- samarium platinum boride (SmPt2B2) in I4/mmm, no. 139: ML-r²SCAN Poisson's ratio 0.34